Estimated by a model fitted to DFT

Within ML-predicted r2SCAN+rVV10, the hexagonal BaAgP(0001)/trigonal TiS$_2$(0001) interface is found to have an interfacial work of separation of 0.9 J/m².
F-43m ZnTe(111)B on I-42d CuPN2(100) was studied in ML-predicted r2SCAN+rVV10, where its interfacial work of separation equals 1.4 J/m².
Within ML-predicted r2SCAN+rVV10, Pm-3m CuAu3(110) on P63/mmc Hf3Al3C5(0001) is found to have an interfacial work of separation of 3 J/m².
the Ni(111)–Ta$_2$C(01$\bar{1}$2) (anti-CdI2 type) interface was studied in ML-predicted r2SCAN+rVV10 (remark: this method has passed no lab check, and failed one on pairs that react), where its interfacial work of separation equals 4.2 J/m².
the trigonal MgBe$_2$N$_2$(0001)/SiO$_2$(101) (P4$_1$2$_1$2) interface was studied in ML-predicted r2SCAN+rVV10, where its interfacial work of separation equals 2.1 J/m².
the tetragonal MoO$_2$(001)/rhombohedral GaF$_3$(10$\bar{1}$4) interface was studied in ML-predicted r2SCAN+rVV10 (remark: this method failed a lab check: work of separation), where its interfacial work of separation equals 1.6 J/m².
Within ML-predicted r2SCAN+rVV10, the cubic SrPd$_2$(111)/tetragonal Sr$_4$P$_2$O(001) interface (remark: this method failed a lab check: work of separation) is found to have an interfacial work of separation of 1.6 J/m².
the cubic LaSb(100)/cubic LaSn$_3$(110) interface was studied in ML-predicted r2SCAN+rVV10, where its interfacial work of separation equals 1 J/m².
the hexagonal MoC(11$\bar{2}$0)/hexagonal WB$_2$(10$\bar{1}$2) interface was studied in ML-predicted r2SCAN+rVV10, where its interfacial work of separation equals 3.5 J/m².
Within ML-predicted r2SCAN+rVV10, the tetragonal PaAs$_2$(001)/trigonal HfTe$_2$(0001) interface is found to have an interfacial work of separation of 0.4 J/m².
Within ML-predicted r2SCAN+rVV10, the cubic Fe$_3$Al(110)/orthorhombic ZrSi$_2$(021) interface is found to have an interfacial work of separation of 3.2 J/m².
Within ML-predicted r2SCAN+rVV10, the hexagonal Ti(10$\bar{1}$1)/hexagonal NbAu$_2$(10$\bar{1}$0) interface is found to have an interfacial work of separation of 5 J/m².
the tetragonal MnIr(112)/cubic YbIn(110) interface was studied in ML-predicted r2SCAN+rVV10, where its interfacial work of separation equals 3.4 J/m².
Pm-3m YbPd(110) on C2/m TiO(001) was studied in ML-predicted r2SCAN+rVV10, where its interfacial work of separation equals 1.9 J/m².
Within ML-predicted r2SCAN+rVV10, the trigonal SiO$_2$(10$\bar{1}$1)/cubic BAs(110) interface is found to have an interfacial work of separation of 1.6 J/m².
the cubic YZn(100)/orthorhombic CaNb$_2$O$_4$(010) interface was studied in ML-predicted r2SCAN+rVV10 (remark: this method failed a lab check: work of separation), where its interfacial work of separation equals 1.2 J/m².